According to ML-r²SCAN+rVV10, tetragonal Sr₅Sb₂OS [No. 123] has an electron effective mass of 0.31 m_e.

At the ML-r2SCAN meta-GGA level, orthorhombic Ga₂B₂As₂O₉ [No. 55] shows an electron effective mass of 0.97 m_e.

At the ML-r2SCAN meta-GGA level, monoclinic Cd₃TeS₂ [No. 9] shows an electron effective mass of 0.133 m_e.

At the ML-r2SCAN meta-GGA level, Eu3O4Br [Cmcm] shows an electron effective mass of 13.4 m_e.

At the ML-r²SCAN+rVV10 level, triclinic C₁₅H₁₇N₃O₃Se [No. 2] shows an electron effective mass of 6.7 m_e.

According to ML-r²SCAN+rVV10, triclinic Sn₃H₅N₅O₆ [No. 2] has an electron effective mass of 0.68 m_e.

According to ML-r²SCAN+rVV10, BiCrBPTe6 [R-3] has an electron effective mass of 0.70 m_e.

At the ML-r2SCAN meta-GGA level, triclinic Dy₅Mo(BO₃)₆ [No. 2] shows an electron effective mass of 7.3 m_e.

According to ML-r²SCAN+rVV10, monoclinic RbLiZrCl₆ [No. 5] has an electron effective mass of 11.2 m_e.

According to ML-r²SCAN+rVV10, tetragonal Cs₂OsBr₆ [No. 139] has an electron effective mass of 7.6 m_e.

According to ML-r²SCAN+U, rhombohedral Na₃Mo₂P₄O₁₄ [No. 148] has an electron effective mass of 5.2 m_e.

According to ML-r²SCAN+rVV10, monoclinic K₃Sr₁₈Sb₉AsP₃ [No. 14] has an electron effective mass of 0.41 m_e.

According to ML-r²SCAN+rVV10, monoclinic SiAsPS₆ [No. 9] has an electron effective mass of 1.14 m_e.

According to ML-r²SCAN+rVV10, monoclinic C₅H₈N₄O₃ [No. 4] has an electron effective mass of 6.6 m_e.

According to ML-r2SCAN meta-GGA, orthorhombic MgH₄C₄O₆ [No. 23] has an electron effective mass of 4.2 m_e.

At the ML-r2SCAN meta-GGA level, Fr2Ir(PO4)2 [P-3m1] shows an electron effective mass of 10.8 m_e.

According to ML-r²SCAN+rVV10, Ba2YAlS5 [Cmc21] has an electron effective mass of 0.53 m_e.

At the ML-r2SCAN meta-GGA level, tetragonal Ca₃Ga₂Sn₂SiO₁₂ [No. 142] shows an electron effective mass of 0.40 m_e.

According to ML-r²SCAN+U, triclinic Gd₂Ni₂O₅ [No. 2] has an electron effective mass of 4.9 m_e.

According to ML-r2SCAN meta-GGA, orthorhombic magnesium hydroxyfluoride [No. 31] has an electron effective mass of 0.49 m_e.

At the ML-r²SCAN+U level, RbLiInO4 [P21/m] shows an electron effective mass of 5.9 m_e.

According to ML-r²SCAN+rVV10, monoclinic KNa₅I₆ [No. 12] has an electron effective mass of 0.29 m_e.

At the ML-r2SCAN meta-GGA level, monoclinic Sr₂InSbO₆ [No. 10] shows an electron effective mass of 0.34 m_e.

At the ML-r²SCAN+rVV10 level, tetragonal SrSnAs₂ [No. 122] shows an electron effective mass of 0.196 m_e.